Formula & Space group & Case & Functional & Surface energy [J/m²] \\
\hline
tetragonal MnPt5Ag2 & I4/mmm & (103) surface & ML-r2SCAN meta-GGA & 1.70 \\
cubic ZnCrN2 & Im-3 & (100) surface & ML-r2SCAN meta-GGA & 1.18 \\
Sr2AgBi2 & C2/m & (10-1) surface & ML-r2SCAN+rVV10 & 0.58 \\
trigonal LaZrTaO6 & P312 & (2-1-12) surface & ML-r2SCAN meta-GGA & 1.04 \\
orthorhombic Al3Cu2TaSi3 & Pmmn & (120) surface & ML-r2SCAN meta-GGA & 1.41 \\
LaZr2Al4 & I4/mmm & (101) surface & ML-r2SCAN meta-GGA & 1.44 \\
tetragonal Ti2RuO & P4/mmm & (001) surface & ML-r2SCAN meta-GGA & 1.38 \\
Ni4AuZn5 & P4/mmm & (102) surface & ML-r2SCAN meta-GGA & 1.51 \\
monoclinic ScAlIn2O6 & Cc & (130) surface & ML-r2SCAN meta-GGA & 1.37 \\
triclinic TlBi4Co3W8O32 & P-1 & (100) surface & ML-r2SCAN meta-GGA & 0.40 \\
Pr2MgNi2 & P4/mbm & (100) surface & ML-r2SCAN meta-GGA & 1.09 \\
orthorhombic Li5Ag4V3S12 & P222 & (010) surface & ML-r2SCAN meta-GGA & 0.26 \\
Na2Nb6NO11 & P4mm & (113) surface & ML-r2SCAN meta-GGA & 1.16 \\
monoclinic Li11TiAs5 & Cm & (001) surface & ML-r2SCAN+rVV10 & 0.57 \\
ZrAl4Ga & Cmmm & (110) surface & ML-r2SCAN meta-GGA & 1.19 \\
Ag2MnS3 & Cc & (010) surface & ML-RPBE & 0.17 \\